Estimated by a model fitted to DFT

{"compound": "cubic LaSn₃(111) on top of orthorhombic LaYO₃(110)", "method": "estimated r²SCAN+rVV10", "remark": "this method failed a lab check: work of separation", "work of separation [J/m2]": 0.95}
{"compound": "hexagonal TaSi₂(0001) on top of rhombohedral Bi₂Te₂S(0001)", "method": "estimated r²SCAN+rVV10", "remark": "this method failed a lab check: work of separation", "work of separation [J/m2]": 0.84}